| crystal | theory | shortest distance across [Å] |
|---|---|---|
| YMg(110) on top of Zr(0001) | ML-r2SCAN+rVV10 | 3.03 |